formula	space group	method	remark	result
TiV2Rh9	P4/mmm	ML-DFT (r2SCAN)	-	bulk elastic modulus 271 GPa
NiAl(110)/IrO2(110) interface	-	ML-r2SCAN+rVV10	this method failed a lab check	interface separation energy 2.91 J m-2
Sn2ZrMnO6	I4mm	ML-DFT (r2SCAN)	-	effective mass of a hole (m*_h) 3.05 m_0
ZrW2/GaN(000-1) interface	-	ML-DFT (r2SCAN)	-	specific interface energy γ_i -0.77 J m-2